ML-DFT (r2SCAN) gives Sr5Si2N6 (space group C2/c) (absolute temperature 300 K) an isotopically pure lattice thermal conductivity of 1.65 W/mK. ML-r2SCAN+rVV10 predicts that the CoAl(110)/ZrN(110) (rock salt type) interface (remark: this method failed a lab check) has a W_sep of 3.16 J/m^2. ML-hybrid DFT (HSE06) gives RbTl2Tc3HgBr14 (space group Cmme) an estimated band gap of 2.23 eV. ML-DFT (r2SCAN) gives HfPd2Ga (space group Pnma) a shear modulus of 54 GPa. ML-r2SCAN with hybrid band edges gives amorphous Hf1O1.45N0.36 on monolayer WS2 (remark: a learned potential made the glass; this method failed a lab check) a conduction-band offset (Hf1O1.45N0.36 minus WS2) of 1.69 eV. ML-r2SCAN+rVV10 gives a neutral Zn vacancy in MgZn3Te4 (space group P-4m2) (Zn-rich) a formation energy E_f of 2.85 eV. ML-DFT (r2SCAN) gives RhPS (space group Pca2_1) (absolute temperature 300 K) an isotopically pure lattice thermal conductivity of 41 W/mK. ML-DFT (r2SCAN) predicts that Zr4Sb3P (space group P-3m1) has a shear modulus of 63 GPa. ML-HSE06+SOC gives Al0.3125Ga0.6875Sb/Al0.8125Ga0.1875Sb on InAs0.125Sb0.875(001) (remark: this method failed a lab check) a conduction-band offset (Al0.8125Ga0.1875Sb minus Al0.3125Ga0.6875Sb) of 0.37 eV. ML-r2SCAN+rVV10 with HSE06 band edges predicts that a SiS2(110)/Si(111) stack, coincidence cell 3 has a valence-band offset (SiS2 minus Si) of -2.20 eV. ML-r2SCAN+rVV10 predicts that monolayer SnO on Pt(111) has an unrelaxed W_sep of 2.43 J/m^2. ML-DFT (r2SCAN) predicts that Sb0.37Ga0.35Sn0.22Ge0.06 glass (remark: a learned potential made the glass) has a static k value of 27.6.